Estimated by a model fitted to DFT

## P-31m Ta2N(10-10) on Pm-3m K3OI(110)
estimated r2SCAN+rVV10 results
remark: this method failed a lab check: work of separation
W_sep: 1.04 J m⁻²

## film of hexagonal NiAs (10-10) on cubic ZnRh2O4 (110)
estimated r2SCAN+rVV10 results
remark: this method failed a lab check: work of separation
W_sep: 2.16 J m⁻²

## film of monoclinic TaSe3 (10-1) on orthorhombic Pt2Ge3 (100)
estimated r2SCAN+rVV10 results
W_sep: 1.11 J m⁻²

## film of cubic LaBi (100) on trigonal Ni2In3 (01-11)
estimated r2SCAN+rVV10 results
W_sep: 1.19 J m⁻²

## film of rhombohedral LiPb (11-20) on tetragonal CaCrO4 (101)
estimated r2SCAN+rVV10 results
remark: this method failed a lab check: work of separation
W_sep: 0.86 J m⁻²

## film of cubic LaRu2 (110) on cubic Cu3TaSe4 (100)
estimated r2SCAN+rVV10 results
remark: this method failed a lab check: work of separation
W_sep: 1.62 J m⁻²

## film of tetragonal Cr5B3 (001) on cubic LuPd (100)
estimated r2SCAN+rVV10 results
W_sep: 4.05 J m⁻²

## film of tetragonal Ba2Nb5O9 (001) on tetragonal Hf2Si (101)
estimated r2SCAN+rVV10 results
W_sep: 2.21 J m⁻²

## film of tetragonal CdSnAs2 (110) on cubic GaSb (110)
estimated r2SCAN+rVV10 results
W_sep: 1.38 J m⁻²

## film of rhombohedral PtCoO2 (11-20) on cubic TaN (100)
estimated r2SCAN+rVV10 results
W_sep: 3.01 J m⁻²

## Li(110) on HfGeO4(001) (scheelite structure)
estimated r2SCAN+rVV10 results
remark: this method failed a lab check: a work of adhesion's change between two substrates
W_sep: 2.56 J m⁻²

## OsB2 (210) (ruthenium diboride structure)/Mo (110) interface
estimated r2SCAN+rVV10 results
remark: this method has passed no lab check, and failed one on pairs that react
W_sep: 4.55 J m⁻²

## film of tetragonal Co2B (211) on cubic K (100)
estimated r2SCAN+rVV10 results
W_sep: 1.39 J m⁻²

## P-3m1 Tm2O2S(0001) on R-3m RbTbSe2(0001)
estimated r2SCAN+rVV10 results
W_sep: 0.23 J m⁻²

## film of cubic FeNi3 (100) on cubic YP (100)
estimated r2SCAN+rVV10 results
W_sep: 2.74 J m⁻²

## film of hexagonal Co (10-11) on orthorhombic BaMgF4 (010)
estimated r2SCAN+rVV10 results
remark: this method failed a lab check: work of separation
W_sep: 0.46 J m⁻²

## film of tetragonal SnO2 (110) on tetragonal Bi2MgO6 (110)
estimated r2SCAN+rVV10 results
W_sep: 2.72 J m⁻²

## Pm-3m FeNi3(110) on R-3m KNdTe2(10-14)
estimated r2SCAN+rVV10 results
remark: this method failed a lab check: work of separation
W_sep: 1.59 J m⁻²

## P63/mmc C(0001) on R-3m Ca2PI(10-14)
estimated r2SCAN+rVV10 results
remark: this method failed a lab check: work of separation
W_sep: 0.22 J m⁻²

## film of orthorhombic Ni2Si (101) on cubic Nb (110)
estimated r2SCAN+rVV10 results
W_sep: 4.55 J m⁻²

## film of cubic MgPd (110) on cubic CdTe (110)
estimated r2SCAN+rVV10 results
remark: this method failed a lab check: work of separation
W_sep: 1.14 J m⁻²

## Pm-3m TbHg(100) on R-3m Sr3V2O8(01-12)
estimated r2SCAN+rVV10 results
remark: this method failed a lab check: work of separation
W_sep: 1.46 J m⁻²

## film of hexagonal NbGe2 (10-10) on cubic BaNbO3 (100)
estimated r2SCAN+rVV10 results
W_sep: 2.1 J m⁻²

## P6/mmm HfB2(0001) on R3m KNO3(11-20)
estimated r2SCAN+rVV10 results
remark: this method failed a lab check: work of separation
W_sep: 4.84 J m⁻²